Output of a DFT surrogate for known or invented materials (not simulated directly).

When the neutral Zr vacancy (V_{Zr}) in Zr3Pd4Si4 (space group Immm) (Zr-rich chemical potentials) is calculated with ML-r2SCAN, the defect formation enthalpy ΔHf is 3.9 eV.